## Ge2MoO7 (P1)
ML-HSE06 hybrid DFT results
electronic dielectric constant: 3.6

## TaOBr2 (C2/m)
ML-r2SCAN+rVV10 results
isotopically pure average lattice thermal conductivity at 300 K (r2SCAN, BTE): 11 W m-1 K-1

## mercuric molybdate (Cmcm), Mo_i center, under the most favorable growth conditions for the defect
ML-r2SCAN with HSE06 band edges results
remark: further charges may be stable
formation energy with the Fermi level at midgap: 4.0 eV

## BaNi5 (P6/mmm), Ba–Ni exchange defect, charge: 0
ML-r2SCAN meta-GGA results
formation energy of a pair of neighbouring anti-site defects: 4.6 eV

## bcc calcium metal, dilute solid solution of aluminum
ML-r2SCAN meta-GGA results
solution energy E_sol (elemental solute reference): 0.0 eV

## VGa (P21/m)
ML-r2SCAN meta-GGA results
estimated band-gap energy: 0.0 eV

## Sb26H32Cl2TiN4O2 (P-1)
ML-r2SCAN+rVV10 results
hole mass: 2.6 m_e

## Ba2Te16Ir3Au3 (Pnma)
ML-r2SCAN meta-GGA results
estimated band-gap energy: 0.3 eV

## Nb4Ge3 (Pbam), Nb_i migration, path: the easiest
ML-r2SCAN on a learned potential's paths results
migration energy ΔE_m: 0.6 eV

## GaAs0.0625Sb0.9375/Al0.875Ga0.125Sb on InP(001)
ML-HSE06 + SOC results
remark: this method failed a lab check
VBO (GaAs0.0625Sb0.9375 − Al0.875Ga0.125Sb): 0.4 eV

## CsCuO(100)/CaF2(111) interface
ML-r2SCAN+rVV10 with HSE06 band edges results
VBO (CsCuO − CaF2): 5.6 eV

## amorphous Ta71La29 oxide
ML-r2SCAN+rVV10 results
remark: a learned potential made the glass
Young modulus: 85 GPa